Estimates, from a fitted model

# ML-estimated κ_L [W/(m K)]; ML-estimated rigidity modulus [GPa]; ML-estimated mean atomic volume [Å³]; ML-estimated bulk modulus B [GPa]
SnTl<sub>3</sub>SbTe<sub>7</sub> | 0.38 11 33.4 24.3
ZnMn<sub>2</sub>Sb<sub>2</sub> [P-3m1, no. 164] | 2.2 24 23.1 42.2
CuBiSC | 2.3 22 19.40 59
Ta0.81RhBi0.05Sb0.95 | 2.9 55 19.59 147
Pr<sub>0.9</sub>Fe<sub>4</sub>Sb<sub>11.4</sub>P<sub>0.6</sub> | 1.3 58 22.0 92
Os<sub>0.23</sub>Ru<sub>0.77</sub>AsS | 15 110 16.06 153
PrNi0.79Hg0.198Bi1.782 | 1.1 29 25.6 73
YbMg1.4Cd0.6Bi2 | 1.7 22 29.6 39.6
Al3Pd | 3.5 57 15.76 117
MgAl2PRu4 | 9 110 13.37 207
Nd<sub>4</sub>GeTe<sub>7</sub> | 1.0 28 30.2 55
BCoSn | 9 80 12.85 163
EuAg2Te2 | 0.60 15 27.9 40.7
GeSe<sub>3</sub>Tl<sub>2</sub> | 0.40 9 29.0 19.8
Bi1.8Ce0.2SI | 0.49 12 33.1 31.0
FeS<sub>2</sub>Zr<sub>6</sub> [P-62m, no. 189] | 8 67 18.87 128
Ti<sub>0.534</sub>La<sub>0.356</sub>Fe<sub>4</sub>Sb<sub>12.02</sub> | 1.3 56 21.9 91
Nb0.9Y0.1Ni1.05P [F-43m] | 6.3 100 13.44 200
RbSe | 0.66 7.4 39.7 16.3
Al<sub>0.47</sub>In<sub>0.53</sub>CuTe<sub>2</sub> | 4.2 22 28.3 47.6
Ba5Al2Sb6 [Pbam] | 0.9 20 36.4 33.8
Cu0.72Rb0.28InTe2 | 1.1 15 31.5 28.2
Ag3GaSe3 | 0.42 13 23.1 41.8
Eu<sub>0.96</sub>Fe<sub>4</sub>Sb<sub>11.7012</sub>As<sub>0.2388</sub> | 1.6 53 22.4 88